GeSe2O8 in No. 81 | ML-r²SCAN | estimated derivative of the smallest direct gap with respect to ln V: -2.3 eV
AgLuLaLiO4 in No. 141 | ML-r²SCAN | estimated derivative of the smallest direct gap with respect to ln V: -1.7 eV
Ni4Zr3Sb2As2 in No. 121 | ML-r²SCAN | estimated derivative of the smallest direct gap with respect to ln V: -0.1 eV
BaTiF6 in R-3m | ML-r²SCAN | estimated derivative of the smallest direct gap with respect to ln V: -0.5 eV
Sr2OBr2 in No. 165 | ML-r2SCAN+rVV10 | estimated derivative of the smallest direct gap with respect to ln V: -0.5 eV
BiLa2SrO6 in No. 146 | ML-r²SCAN | estimated derivative of the smallest direct gap with respect to ln V: -0.3 eV
Zr3H9I16Br2F6 in No. 157 | ML-r²SCAN | estimated derivative of the smallest direct gap with respect to ln V: 0.5 eV
V4Na2O11 in No. 9 | ML-r²SCAN | estimated derivative of the smallest direct gap with respect to ln V: 0.0 eV